Surrogate-model predictions

With estimated r²SCAN+rVV10, we obtain for Cmcm ScGe₂ (010)/P4/mbm Mo₃B₂ (100) a separation work of 4.1 J/m2.

Calculations on I4/mcm Cr₅B₃ (001)/P4₂/nmc HfO₂ (100) with estimated r²SCAN+rVV10 (remark: this method failed a lab check: work of separation) yield a separation work of 2.68 J/m2.

Calculations on Pm-3m ZrIr3(100) on P-6m2 NbN(10-11) with estimated r²SCAN+rVV10 yield a separation work of 4.81 J/m2.

With estimated r²SCAN+rVV10, we obtain for R3m GeTe (112̄0)/P4₂/nmc ZrO₂ (001) a separation work of 0.35 J/m2.

Calculations on P-4m2 Si3Ge(110) [diamond structure (100)] on I-42d ZnSiAs2(100) with estimated r²SCAN+rVV10 yield a separation work of 1.48 J/m2.

Calculations on P4/nmm TaMoN (001)/P4̄2₁c Pd₄Se (110) with estimated r²SCAN+rVV10 yield a separation work of 2.37 J/m2.

With estimated r²SCAN+rVV10, we obtain for P2₁/m MoTe₂ (001)/Fm3̄m DyH₂ (110) a separation work of 0.98 J/m2.

Calculations on P3̄1c Ti₃O (0001)/Fm3̄m PrH₂ (111) with estimated r²SCAN+rVV10 yield a separation work of 2.32 J/m2.

With estimated r²SCAN+rVV10, we obtain for P-421c Pd4S(100) on R-3m CaGa2As2(10-14) (remark: this method failed a lab check: work of separation) a separation work of 2.12 J/m2.

With estimated r²SCAN+rVV10, we obtain for Cmce Ga (001)/Pm3̄m TiRe (100) a separation work of 4.33 J/m2.

Calculations on R3̄m Bi (011̄2)/P3₁21 GaPO₄ (101̄2) with estimated r²SCAN+rVV10 (remark: this method failed a lab check: work of separation) yield a separation work of 0.77 J/m2.

With estimated r²SCAN+rVV10, we obtain for P6₃/mmc C (0001)/Pa3̄ ZnSe₂ (110) (remark: this method failed a lab check: work of separation) a separation work of 0.25 J/m2.

Calculations on Pmmn Cu3Al(100) on Cmc21 Al4CO4(110) with estimated r²SCAN+rVV10 (remark: this method failed a lab check: work of separation) yield a separation work of 1 J/m2.

With estimated r²SCAN+rVV10, we obtain for Pnnm RuSb₂ (010)/F4̄3m InAs (110) a separation work of 1.21 J/m2.

With estimated r²SCAN+rVV10, we obtain for Pm3̄m VRh₃ (100)/I4₁/amd Sn (100) a separation work of 3.44 J/m2.

Calculations on Pm3̄m ZrRh₃ (100)/Fd3̄m ZrMo₂ (111) with estimated r²SCAN+rVV10 yield a separation work of 5.53 J/m2.

With estimated r²SCAN+rVV10, we obtain for Pm3̄m LaB₆ (111)/Pm3̄m LuMg (111) a separation work of 2.03 J/m2.

Calculations on Pnma Ca₃SiO (100)/P4̄3m Cu₃NbS₄ (110) with estimated r²SCAN+rVV10 yield a separation work of 1.45 J/m2.

Calculations on Cmce Ga (111)/P6₃/mmc Lu (0001) with estimated r²SCAN+rVV10 yield a separation work of 2.93 J/m2.

With estimated r²SCAN+rVV10, we obtain for Im3̄m Cs (100)/Pnma CuSbS₂ (001) (remark: this method failed a lab check: work of separation) a separation work of 1.1 J/m2.

With estimated r²SCAN+rVV10, we obtain for P6₃/mmc NbSe₂ (0001)/R3̄m RbYS₂ (0001) (remark: this method failed a lab check: work of separation) a separation work of 0.33 J/m2.

With estimated r²SCAN+rVV10, we obtain for Cmcm CaTi2O4(010) on P63mc GaN(10-10) (remark: this method failed a lab check: work of separation) a separation work of 2.04 J/m2.

Calculations on Cd (0001)/Ta₂C (0001) with estimated r²SCAN+rVV10 (remark: this method has passed no lab check, and failed one on pairs that react) yield an ideal work of separation (W_sep) of 2.83 J/m2.

Calculations on P6₃/mmc Ru (0001)/P2₁3 RhSi (111) with estimated r²SCAN+rVV10 yield a separation work of 4.03 J/m2.

With estimated r²SCAN+rVV10, we obtain for R3̄m HgIn (112̄0)/R3̄ CaMgC₂O₆ (101̄4) (remark: this method failed a lab check: work of separation) a separation work of 0.36 J/m2.

With estimated r²SCAN+rVV10, we obtain for R3̄m B (101̄1)/Fm3̄m SrO (100) a separation work of 1.6 J/m2.

With estimated r²SCAN+rVV10, we obtain for Pm-3m TiRe(110) on P63/mmc Cd(10-11) a separation work of 2.86 J/m2.

Calculations on P-3m1 TiS2(0001) on F-43m InP(110) with estimated r²SCAN+rVV10 yield a separation work of 0.35 J/m2.

With estimated r²SCAN+rVV10, we obtain for P-6m2 TaN(10-10) on R-3 La4Ti3O12(0001) (remark: this method failed a lab check: work of separation) a separation work of 0.69 J/m2.

Calculations on Fd-3m LaPt2(110) on P63/mmc Be(0001) with estimated r²SCAN+rVV10 yield a separation work of 3.15 J/m2.

With estimated r²SCAN+rVV10, we obtain for I4/mcm Fe₂B (001)/R3̄m Bi₂Te₂Se (0001) (remark: this method failed a lab check: work of separation) a separation work of 1.68 J/m2.

Calculations on P31c Ge3N4(10-10) on P4/nmm CaHCl(001) with estimated r²SCAN+rVV10 yield a separation work of 0.34 J/m2.